These calculated values have been blurred a little, so none is exact.

Approximate r²SCAN puts the monovacancy formation energy for V_Nb-mediated Cu_Nb diffusion in bcc Nb (Im-3m, No. 229) at about 2.50 eV.
For the (−1/0) CTL above the VBM for the O-vacancy pair (O_N–V_N) in Si2N2O (Cmc21, No. 36), the approximate HSE value is about 5.3 eV.
Note that the approximate r²SCAN monovacancy formation energy for V_Pt-mediated Ti_Pt diffusion in fcc Pt (Fm-3m, No. 225) (remark: The lowest form has the vacancy as far from the guest as the definition allows, so they may repel, and be kept together only by the definition) is 0.84 eV.
Property: E_b(sol–vac) (attraction positive); system: V_Cu-mediated Pd_Cu diffusion in fcc Cu (Fm-3m, No. 225); approximate r²SCAN value: about 0.1 eV.
In the case of the Al-C pair (Al_B–C_N) in h-BN (P63/mmc, No. 194), the (−1/0) CTL below the CBM from approximate HSE is 2.8 eV.
The approximate r2SCAN+rVV10 with HSE06 band edges result for the conduction band step from SnSe2 to InOBr of InOBr on SnSe2 is about 0.91 eV.
The approximate HSE06 + SOC functional places the valence band step from GaP to Al0.75Ga0.25P for the AlxGa1−xP (x = 0.75)/GaP interface, pseudomorphic on Al0.75Ga0.25P(001) at -0.7 eV.
Within approximate HSE, the E_b (neutral defects, positive = bound) for the In-Fe pair (In_Si–Fe_i) in Si-I comes to 0.98 eV.
Approximate r²SCAN puts the E_b (Ge_Y′ + Si_Y′ → (Ge_Y-Si_Y)′′, positive = bound) for the Ge-Si pair (Ge_Y–Si_Y) in cubic Y2O3 at about 1.0 eV.
Approximate r2SCAN+rVV10 with HSE06 band edges p-SBH for the tetragonal MnAl (001)/monoclinic ScAl3N4 (010) [wurtzite (11-20)] interface (remark: this method failed a lab check: a barrier's change between two metals on one substrate): about 3.20 eV.
Based on approximate PBE0, the E_b (N_O^{•••••} + H_i^{•} → (N_O-H_i)^{••••••}, positive = bound) for N on O's site next to interstitial H in bixbyite In2O3 (Ia-3) (remark: N_O–H_i(+6) is lower with its parts further apart; N_O–H_i(+6) may not be converged; the host may rearrange around N_O–H_i(+6); N_O(+5) may not be converged) is estimated at -1.35 eV.
Approximate HSE06 + SOC puts the segregation energy relative to the bulk for P replacing Ge at site 3 of an amorphous Ti0.50(Si,Ge)0.50 film in contact with Si0.5Ge0.5 (sample 13, coordination: 5 Ti, 1 Ge, 1 Si) at about -1.62 eV.
